# Surrogate-model predictions for materials that may not exist (not calculations)

1. Sn3MnIn2O8 (R3m): ML-r²SCAN+U estimated energy gap 0.37 eV
2. Re2CoCa4O12 (R-3m): ML-r²SCAN+U (remark: without LO-TO splitting) highest phonon wavenumber at q = 0 (without LO–TO splitting) 865 cm-1
3. WSn2O4 (Pbcn), (010) surface: ML-r²SCAN+rVV10 surface energy γ 0.33 J m⁻²
4. Te–S glass (34 at.% Te and 66 at.% S): ML-r²SCAN+rVV10 (remark: a learned potential made the glass) energy of formation ΔE_f 0.12 eV per atom
5. Ti2MgSrS2O4 (R-3), (21-31) surface: ML-DFT (r2SCAN) VBM depth below vacuum 5.82 eV
6. a-SiO2/a-HfO2 heterostructure with a ternary oxide interlayer of 50 cation% Ba and 50 cation% Ta: ML-DFT (r2SCAN) (remark: a learned potential made the glass; this method failed a lab check; the HfO2 is largely crystalline) change in threshold voltage -0.784 V
7. C2/m BiSe2(10-1) on Pnma Na2S5(011): ML-r²SCAN+rVV10 with HSE06 band edges ΔE_v (film relative to the substrate) 0.30 eV
8. Si0.0625Ge0.9375/Si0.9375Sn0.0625 on Si0.25Ge0.75(001): ML-HSE06 with spin–orbit coupling (remark: this method failed a lab check) ΔE_c (second layer relative to the first layer) -0.61 eV
9. Tl5Ce3 (Cmcm): ML-DFT (r2SCAN) orientation-averaged linear expansion coefficient α(300 K) 17.8 ppm/K
10. Ga2Mo (Pnma): ML-DFT (r2SCAN) ω_p 1.83 eV
11. RuThAs8 (P-31c): ML-hybrid DFT (HSE06) estimated energy gap 0.21 eV
12. monolayer MoSSe (Se side down) on TiC(100): ML-r²SCAN+rVV10 energy per unit area to separate the interface into unrelaxed slabs 0.45 J m⁻²